| Crystal | Method | Remark | Formation energy per atom [eV/atom] |
|---|---|---|---|
| amorphous tungsten-silicon-phosphorus (59 at.% W, 30 at.% Si and 11 at.% P) | ML-DFT (r2SCAN) | a learned potential made the glass | 0.09 |
| amorphous B16.2Si12.9Ba12.5O50.3N8.2 | ML-r²SCAN+rVV10 | a learned potential made the glass | -2.69 |
| amorphous Nb58Hf42 oxide | ML-r²SCAN+rVV10 | a learned potential made the glass | -3.19 |
| amorphous Al-Hf-O (cation ratio Al:Hf = 66:34) | ML-r²SCAN+rVV10 | a learned potential made the glass | -3.41 |
| amorphous (Si0.84Hf0.11Zr0.05)O2 | ML-r²SCAN+rVV10 | a learned potential made the glass | -3.06 |
| amorphous La-Al-Zr-O (cation ratio La:Al:Zr = 70:16:14) | ML-r²SCAN+rVV10 | a learned potential made the glass | -3.64 |
| amorphous (Zn0.74Ca0.26)O | ML-r²SCAN+rVV10 | a learned potential made the glass | -1.93 |
| amorphous Al-Si-B-K-O (cation ratio Al:Si:B:K = 38:28:18:16) | ML-r²SCAN+rVV10 | a learned potential made the glass | -2.93 |
| amorphous Sb5Se44Te51 | ML-r²SCAN+rVV10 | a learned potential made the glass | 0.08 |
| amorphous Zr-Ga-O (cation ratio Zr:Ga = 52:48) | ML-r²SCAN+rVV10 | a learned potential made the glass | -2.93 |
| amorphous Y-Zr-W-Si-O (cation ratio Y:Zr:W:Si = 75:10:9:6) | ML-r²SCAN+rVV10 | a learned potential made the glass | -3.62 |
| amorphous Si25.3La6.4B3.9O61.2N3.2 | ML-r²SCAN+rVV10 | a learned potential made the glass | -2.96 |
| amorphous Te62Ta19Bi19 oxide | ML-r²SCAN+rVV10 | a learned potential made the glass | -1.57 |
| amorphous gallium-sodium-tellurium-sulfur (52 at.% Ga, 10 at.% Na, 18 at.% Te and 20 at.% S) | ML-r²SCAN+rVV10 | a learned potential made the glass | -0.39 |
| amorphous H53B12N17C18 at 1.810 g/cm³ | ML-r²SCAN+rVV10 | a learned potential made the glass | -0.34 |
| amorphous Hf/Al-doped SiO2 (14 cation % Hf and 3 cation % Al) | ML-r²SCAN+rVV10 | a learned potential made the glass | -3.05 |
| amorphous Sn-In-Si-O (cation ratio Sn:In:Si = 72:17:11) | ML-r²SCAN+rVV10 | a learned potential made the glass | -1.87 |
| amorphous In59Al22Ni13Sn6 oxide | ML-r²SCAN+rVV10 | a learned potential made the glass | -2.08 |
| amorphous Hf36.3Sc1.9O34.6N27.2 | ML-r²SCAN+rVV10 | a learned potential made the glass | -2.82 |
| amorphous gallium-indium-selenium (24 at.% Ga, 22 at.% In and 54 at.% Se) | ML-r²SCAN+rVV10 | a learned potential made the glass | -0.59 |
| amorphous Al-Si-Ga-Zr-O (cation ratio Al:Si:Ga:Zr = 50:27:12:11) | ML-r²SCAN+rVV10 | a learned potential made the glass | -3.04 |
| amorphous gallium-silicon-tellurium-sulfur (10 at.% Ga, 6 at.% Si, 63 at.% Te and 21 at.% S) | ML-r²SCAN+rVV10 | a learned potential made the glass | -0.15 |
| amorphous Hf43Ti22W21Al14 oxide | ML-r²SCAN+rVV10 | a learned potential made the glass | -3.17 |
| amorphous barium-silicon-selenium (25 at.% Ba, 8 at.% Si and 67 at.% Se) | ML-r²SCAN+rVV10 | a learned potential made the glass | -1.03 |
| amorphous W42Ta26N32 | ML-DFT (r2SCAN) | a learned potential made the glass | -0.17 |
| amorphous Al18.8Zr13.7La6.7O51.1N9.7 | ML-r²SCAN+rVV10 | a learned potential made the glass | -3.14 |
| amorphous Al/Ta-doped SiO2 (12 cation % Al and 10 cation % Ta) | ML-r²SCAN+rVV10 | a learned potential made the glass | -2.98 |
| amorphous carbon-nitrogen (95 at.% C and 5 at.% N, density 3.118 g/cm³) | ML-r²SCAN+rVV10 | a learned potential made the glass | 0.55 |
| amorphous Si58B27Zr15 oxynitride with 13% N | ML-r²SCAN+rVV10 | a learned potential made the glass | -2.67 |
| amorphous tellurium-sulfur (46 at.% Te and 54 at.% S) | ML-r²SCAN+rVV10 | a learned potential made the glass | 0.13 |
| amorphous Sb37As8Se55 | ML-r²SCAN+rVV10 | a learned potential made the glass | -0.14 |
| amorphous Sb33Si24In8S35 | ML-r²SCAN+rVV10 | a learned potential made the glass | -0.22 |